Approximate values from a learned model:

At the ML-HSE06 level, the (11-20) phenacite-type Zn2GeO4 surface (from the bulk band edges) shows an ionization energy of 9.0 eV.
At the ML-r²SCAN level, the (10-11) surface of Mg12Zn3InSe16 (R3m) (from the bulk band edges) shows an ionization energy of 4.8 eV.
At the ML-HSE06 level, the (001) monoclinic Rb2La2Te3S surface (#5) (from the bulk band edges) shows an ionization energy of 3.3 eV.
At the ML-r²SCAN level, the (010) triclinic Lu2In3GaAg6O12 surface (#2) (from the bulk band edges) shows an ionization energy of 5.4 eV.